Rough figures, taken from calculations and perturbed at random.

Q: What is the approximate r²SCAN migration barrier (in all three dimensions) for interstitial Mn diffusion in bixbyite Sc2O3 (No. 206, q=+2, unpaired electrons: 5)? A: 1.61 eV.
The migration barrier (within the (0 0 1) plane) for Zn migration by the vacancy mechanism in GaN (P63mc, wurtzite, on Ga's site, paired with a vacancy of Ga, charge -4) (remark: The guest and the vacancy have formal charges of one sign, so they may repel, and be kept together only by the definition), according to approximate r²SCAN, is 2.27 eV.
For reference, the approximate HSE06 migration barrier (in all three dimensions) for interstitial Mn diffusion in zinc blende BAs (No. 216, q=+1, unpaired electrons: 4) is 1.68 eV.
Note on As migration by the interstitial mechanism in LaAlO3 (R-3c, rhombohedral, charge +3) (remark: At the highest saddle the closed shell isn't the lowest electronic state): migration barrier (in all three dimensions) with approximate HSE06 is about 1.45 eV.
The migration barrier (in all three dimensions) for interstitial Al diffusion in As1 Ga1 (q=+3), according to approximate r²SCAN, is 1.06 eV.
Next is interstitial Si diffusion in hexagonal BN (No. 194, q=+2), where approximate HSE06 puts the migration barrier (within the (0 0 1) plane) at about 0.57 eV.
The approximate r²SCAN functional places the migration barrier (in all three dimensions) for interstitial Sn diffusion in diamond-cubic C (No. 227, q=0, unpaired electrons: 2) (remark: If the spin changes on the way, to 0 unpaired electrons, the barrier in r2SCAN could be as low as 5.76 eV; If the spin changes on the way, to 0 unpaired electrons, the barrier in HSE06 could be as low as 5.79 eV; In r2SCAN, in the smaller cell, this record's own spin lies at only 5.92 eV at the highest saddle of the path with 0 unpaired electrons) at 6.73 eV.
In the approximate HSE06 description of interstitial Si diffusion in rutile GeO2 (No. 136, q=+2) (remark: At the lowest form or the saddle a carrier is only weakly bound, and spreads over much of the supercell), the migration barrier (along [0 0 1]) is 2.3 eV.
